A fitted model's guesses (not calculations):

Se14H8Rb2O4 [P1] | ML-r²SCAN+rVV10 | shear modulus G: 6 GPa
Mn3Cu2Ga4 [C2/m] | ML-r²SCAN | shear modulus G: 52 GPa